At the ML-r2SCAN+rVV10 level, Te5Pt3Rh2Se8 [No. 123] shows a stiffness matrix element C44 of 19.2 GPa.